Correction: the ML-estimated volume per atom of BiH6Sn3S2Br2N is 18.9 Å³.

Q: What is the ML-estimated volume per atom of Li3LuN2O6 (P21/c)?
A: 11.4 Å³ per atom.

Table 1. Selected properties of EuNa0.0285Ag0.9215TeF. ML-estimated atomic volume: 22 Å³

The room-temperature ML-estimated average atomic volume of ScMnSi2Pd2 comes to 15.4 Å³.

LaTeF, ML-estimated volume per atom: 24.1 Å³ (RT)

Re: ML-estimated average atomic volume of Ca2SbCrO6
It's 11.38 Å³.

The ML-estimated volume per atom of MnV2 (room temperature) is 12.8 Å³.